However they are worded, all statements below give machine-learned estimates of the named method's results, not calculations or measurements. Some random noise has been added.

For the Tl/SiGe(110) interface with Nb at an interstitial site (remark: an idealized interface), the ML-estimated r2SCAN segregation energy (minimum dopant energy over interface sites minus its energy within the semiconductor) is -1.3 eV.
For the Ir (fcc)/Si(110) interface with an extra O atom between lattice sites (remark: an idealized interface), the ML-estimated r2SCAN best-site segregation energy (interface minus semiconductor interior) is about -0.9 eV.
Evaluating the segregation energy per atom (most stable interface position minus a position inside the semiconductor) for a single Fe interstitial at the boundary between Si(111) and a film of Ta2AlC (remark: an idealized interface) with ML-estimated r2SCAN gives -2.81 eV.
Result for a single Bi atom replacing Si at the junction of Hf3Ge2 (U3Si2 type) and Si(001) (remark: an idealized interface), ML-estimated r2SCAN level, dopant segregation energy (positive if the dopant prefers the semiconductor interior to every interface site): about -1.0 eV.
We consider a single Zr interstitial located at the Si(111)/Sb boundary (remark: an idealized interface), for which the ML-estimated r2SCAN segregation energy (negative when the best interface site is more stable than a site inside the semiconductor) is -2.1 eV.
For the segregation energy (negative when the best interface site is more stable than a site inside the semiconductor) of Al (fcc) on Si(111) with the Au interstitial at the interface (remark: an idealized interface), ML-estimated r2SCAN yields about -3.4 eV.
For the Be/Ge(110) interface with In occupying one Ge site (remark: an idealized interface), the segregation energy per dopant atom expected from ML-estimated r2SCAN is -0.7 eV.
Entry for the Al_i defect at the interface of SiGe(001) with an overlayer of Mo2C (remark: an idealized interface): ML-estimated r2SCAN segregation energy per dopant atom = -3.39 eV.
Question: For B on a host lattice site in the interfacial region of amorphous Zr0.7La0.3O1.85/Si(001) (remark: an idealized interface; a learned potential made the glass), what is the interface segregation energy (referenced to the dopant inside the semiconductor, negative if the best interface site attracts it) in ML-estimated r2SCAN? Answer: about -0.5 eV.
Within ML-estimated r2SCAN, the energy of segregation (dopant at the optimal interface site minus dopant in the semiconductor) for the Cu_i defect at the TaGe2/Si(110) interface (remark: an idealized interface) comes to -1.7 eV.
The ML-estimated r2SCAN number for the bulk-to-interface segregation energy of the Zr_i defect at the boundary between Ge(111) and a film of Sn (remark: an idealized interface) is -1.9 eV.
ML-estimated r2SCAN puts the solute segregation energy (energy with the dopant at its preferred interface site less that with it in the semiconductor) for Mg on the Ge sublattice at the interface between Zr and Ge(001) (remark: an idealized interface) at about -2.5 eV.
ML-estimated r2SCAN predicts the segregation energy (negative when the best interface site is more stable than a site inside the semiconductor) for one Zr atom in an interstitial position at the interface that Si(111) forms with NiGa (remark: an idealized interface) to be about -2.7 eV.
The interfacial segregation energy for a single Mo interstitial at the interface of Si(001) with an overlayer of Cu2As (remark: an idealized interface), according to ML-estimated r2SCAN, is -1.23 eV.
This section concerns the Mn interstitial at the junction of YCu5 (relaxed from COD 2106139) and Si(001) (remark: an idealized interface), whose segregation energy (energy change on moving the dopant from inside the semiconductor to its most stable interface site) in ML-estimated r2SCAN is about -2.0 eV.
